# Properties predicted by machine learning for known or invented materials (not simulated directly)

ML-r²SCAN gives Co₉Rh₉InGaAl₁₆ (No. 47) a site magnetic moment (max.) of 1.00 μB.
ML-r2SCAN+SOC gives RbScZnPt₄S₇ (No. 156) a spin-splitting energy ΔE (VB) of 7.51 meV.
ML-r²SCAN gives Zr₇Sb₂As₂ (No. 44) an E_coh of 5.51 eV per atom.
ML-r²SCAN gives Zn₁₅PdSn₈O₃₂ (No. 2) an estimated smallest direct gap of 0.60 eV.
ML-r²SCAN predicts that LaGe₃N₅ (No. 19) has a C44 of 74.5 GPa.
ML-r2SCAN+rVV10 predicts that SiAs₂S₅ (No. 32) has a ρ of 2.82 g cm⁻³.
ML-r2SCAN+U predicts that MnI2O5 (Pbcn) has a phonon free energy at 1000 K of -286 meV/atom.
ML-r2SCAN+U and HSE06 gives MgFe₅O₁₀ (No. 1) an effective g33 along the optimum direction of 44 mV m/N.
ML-r²SCAN gives RbLa(NH₂)₄ (No. 15) a m*_DOS (electrons) of 0.47 mₑ.
ML-r2SCAN+rVV10 predicts that Tl₂CdGeSe₄ (No. 121) has a hole effective mass along c of 2.10 mₑ.
ML-r²SCAN gives Sr₂RuOF₆ (No. 9) a phonon free energy at 298 K of 11 meV/atom.
ML-r²SCAN predicts that Zr₂Al₂FeTcRh₂ (No. 216) has a phonon free energy at 1000 K of -337 meV/atom.